{"formula": "K2W2O7", "sg": "P-1", "case": "interstitial K", "xc": "ML-DD-RSH-CAM", "remark": "further charges may be stable", "(+1/0) CTL above the VBM [eV]": 5.8}
{"formula": "amorphous BiScOx (Bi:Sc = 73:27)", "xc": "ML-r2SCAN+rVV10", "remark": "a learned potential made the glass", "formation energy per atom [eV/atom]": -1.9}
{"formula": "I4/mmm Sm2O2Te(103)/F-43m BN(100) interface, fit 2", "xc": "ML-r2SCAN+rVV10 with HSE06 band edges", "remark": "4f levels left out", "VBM of the film relative to the substrate [eV]": 0.9}
{"formula": "Zr2MgN", "sg": "R-3m", "xc": "ML-PBEsol", "estimated energy gap [eV]": 0.0}